Surrogate-model predictions

When the Sn(100)/HfSi(111) (FeB type) interface is calculated with estimated r2SCAN+rVV10 (remark: this method has passed no lab check, and failed one on pairs that react), the work of separation is 1.62 J/m².
When Mo(110) on SiC(11−20) (4H structure) is calculated with estimated r2SCAN+rVV10 (remark: this method failed its lab check), the work of separation is 4.11 J/m².
When LiGa(111)/Tc(0001) is calculated with estimated r2SCAN+rVV10, the work of separation is 2.16 J/m².
When YNi$_2$(100)/Nb$_3$Au(100) is calculated with estimated r2SCAN+rVV10, the work of separation is 4.24 J/m².
When ZrW$_2$(110)/CoGa(110) is calculated with estimated r2SCAN+rVV10, the work of separation is 4.13 J/m².
We ran estimated r2SCAN+rVV10 on TiB(210)/LaH$_2$(110) and found that its work of separation is 1.75 J/m².
When FePd(101)/CaTi$_2$O$_4$(001) is calculated with estimated r2SCAN+rVV10, the work of separation is 1.82 J/m².
When RbCl(100)/LaOBr(001) is calculated with estimated r2SCAN+rVV10, the work of separation is 0.15 J/m².
When B$_{13}$C$_2$(0001)/OsP$_2$(010) is calculated with estimated r2SCAN+rVV10 (remark: this method failed a lab check: work of separation), the work of separation is 4.46 J/m².
When F-43m InP(100) on P4/nmm PrOCl(001) is calculated with estimated r2SCAN+rVV10, the work of separation is 0.49 J/m².
When Fe(100)/TaN(11$\bar{2}$0) [P$\bar{6}$2m] is calculated with estimated r2SCAN+rVV10, the work of separation is 3.26 J/m².
When Co$_2$FeAl(110)/Pd$_3$Sn(110) is calculated with estimated r2SCAN+rVV10, the work of separation is 3.75 J/m².
We ran estimated r2SCAN+rVV10 on Re(0001)/Li(111) and found that its work of separation is 2.5 J/m².
When CrO$_2$(110)/Zn(0001) is calculated with estimated r2SCAN+rVV10, the work of separation is 1.48 J/m².
When I4/mmm Pt2Si(100) on P63/mmc Ta2AlC(0001) is calculated with estimated r2SCAN+rVV10, the work of separation is 4.64 J/m².
We ran estimated r2SCAN+rVV10 on La$_2$BiO$_2$(103)/TiH$_2$(101) and found that its work of separation is 1.17 J/m².
When Cu$_3$Al(100)/PbSb$_2$O$_6$(10$\bar{1}$1) is calculated with estimated r2SCAN+rVV10 (remark: this method failed a lab check: work of separation), the work of separation is 1.82 J/m².
We ran estimated r2SCAN+rVV10 on Im-3m Fe(110) on Pm-3m ThTe(111) and found that its work of separation is 2.72 J/m².
We ran estimated r2SCAN+rVV10 on NiCl$_2$(0001)/tetragonal GeO$_2$(100) and found that its work of separation is 0.23 J/m².
We ran estimated r2SCAN+rVV10 on Pmmn RuB2(001) on Pnma Sr2Sn(001) (remark: this method failed a lab check: work of separation) and found that its work of separation is 2.24 J/m².
We ran estimated r2SCAN+rVV10 on Nb(111)/Sr$_4$P$_2$O(101) (remark: this method failed a lab check: work of separation) and found that its work of separation is 1.72 J/m².
When R-3m NiCl2(0001) on I-42m Cu2CdSnTe4(101) is calculated with estimated r2SCAN+rVV10, the work of separation is 0.21 J/m².
We ran estimated r2SCAN+rVV10 on Mo(110) on SrO(001) (rock salt structure) (remark: this method failed a lab check: a work of adhesion's change between two substrates) and found that its work of separation is 1.14 J/m².
We ran estimated r2SCAN+rVV10 on BeS(100)/Pr$_2$O$_2$S(0001) and found that its work of separation is 1.44 J/m².
When ZrPtGe(100)/Cu$_2$ZnGeSe$_4$(001) is calculated with estimated r2SCAN+rVV10 (remark: this method failed a lab check: work of separation), the work of separation is 2.67 J/m².
We ran estimated r2SCAN+rVV10 on P-3m1 Er2O2Se(0001) on Fm-3m CaO(100) and found that its work of separation is 1.01 J/m².
We ran estimated r2SCAN+rVV10 on Fm-3m CaTe(100) on Pm-3m Ca3BiN(100) and found that its work of separation is 0.74 J/m².
We ran estimated r2SCAN+rVV10 on NaH(100)/AlN(10$\bar{1}$0) and found that its work of separation is 0.97 J/m².
When Ti(0001)/cubic ZrO$_2$(111) is calculated with estimated r2SCAN+rVV10 (remark: this method failed a lab check: work of separation), the work of separation is 2.76 J/m².
We ran estimated r2SCAN+rVV10 on P63mc MoN(11-20) on Cmc21 Ge2ON2(100) (remark: this method failed a lab check: work of separation) and found that its work of separation is 3.44 J/m².
We ran estimated r2SCAN+rVV10 on Mo$_3$Al$_2$C(100)/Ti$_3$InN(100) and found that its work of separation is 4.7 J/m².
When Pd(111)/SrMg$_2$N$_2$(10$\bar{1}$1) is calculated with estimated r2SCAN+rVV10 (remark: this method failed a lab check: work of separation), the work of separation is 1.75 J/m².